# Estimates from a network trained on simulations for known or invented materials (not simulated directly)

| Compound | Space group | Case | Theory | Result |
|---|---|---|---|---|
| Tl₅S₆ | C2/m | S diffusing interstitially, path: the easiest | ML-r²SCAN+rVV10 on a learned potential's paths | activation energy for migration 0.76 eV |
| K₅CuO₂Se | P4/mmm | - | ML-r²SCAN+rVV10 | hole mass 5.8 m₀ |
| Hf3Rh | Immm | - | ML-DFT (r2SCAN) | shear modulus 58 GPa |
| Mg(OH)F | P-3m1 | at 300 K | ML-DFT (r2SCAN) | kL (no isotope scattering) 13.0 W/m·K |
| Fe₄Co₃ | R-3m | (01-12) face | an ML model of the study of adsorption in HSE06 (starting from r²SCAN's structures) | ΔE_H* (HSE06) -0.73 eV |
| Hg₃OBr₄ | P2₁3 | - | ML-DD-r²SCANH with spin-orbit coupling | predicted bandgap 2.95 eV |
| UO₃ | P2₁/c | vacancy-mediated O self-diffusion, ion charge: -2, path: the easiest | ML-r²SCAN on a learned potential's paths | activation energy for migration 0.63 eV |
| Ge₁₁H₁₅N₅S | P-1 | - | ML-r²SCAN+rVV10 | heat of formation -0.14 eV atom⁻¹ |